Estimated by a model fitted to DFT

Fd-3m Fe3O4(100) on Pm-3m NbRh3(100) by ML-predicted r²SCAN+rVV10 → ideal work of separation 3 J/m^2
P21/m V2O5(001)/F-43m BN(110) stack by ML-predicted r²SCAN+rVV10 → ideal work of separation 0.83 J/m^2
Cmcm Pd3Te2(110) on R-3m Ba2NF(01-12) by ML-predicted r²SCAN+rVV10 (remark: this method failed a lab check: work of separation) → ideal work of separation 1.15 J/m^2
I222 Ag2BaSnSe4(001)/F-43m GaSb(110) stack by ML-predicted r²SCAN+rVV10 → ideal work of separation 0.43 J/m^2
Fm-3m Ir2P(111)/Pm-3m PrB6(111) stack by ML-predicted r²SCAN+rVV10 → ideal work of separation 2.6 J/m^2
Zr(0001) on B-ended TaB2(0001) (aluminium diboride structure) by ML-predicted r²SCAN+rVV10 (remark: this method has passed no lab check, and failed one on pairs that react) → ideal work of separation 6.55 J/m^2
Pm-3m ZrRu(100)/P42/mnm MoO2(101) stack by ML-predicted r²SCAN+rVV10 → ideal work of separation 4.16 J/m^2
Pnma IrSi(011)/Fm-3m PrN(100) stack by ML-predicted r²SCAN+rVV10 (remark: this method failed a lab check: work of separation) → ideal work of separation 2.22 J/m^2
F-43m CdTe(100) on Pa-3 MgSe2(100) by ML-predicted r²SCAN+rVV10 → ideal work of separation 0.54 J/m^2
Pm-3m MgAg(110)/P-62m Pd2Si(10-10) stack by ML-predicted r²SCAN+rVV10 → ideal work of separation 2.52 J/m^2
Immm Rb2PtS2(001)/Pnma Sb2Se3(101) stack by ML-predicted r²SCAN+rVV10 → ideal work of separation 0.33 J/m^2
Fm-3m Rh(100)/P4/mmm TiAlN2(001) [rock salt (100)] stack by ML-predicted r²SCAN+rVV10 → ideal work of separation 3.94 J/m^2